Machine-learning estimates, not calculations

When the first-neighbour pair formed by substitutional Cu on the Hf site and substitutional Cu on the Hf site in monoclinic HfO2 (P21/c) is calculated with ML-HSE06, the binding energy (Fermi level at the host's own trapped hole's level) is 0.64 eV.
When C on Si's site next to Li on Si's site in α-quartz SiO2 is calculated with estimated HSE06, the binding energy (positive if they attract) (C_Si(0) + Li_Si(+1) → C_Si–Li_Si(+1)) is 1.49 eV.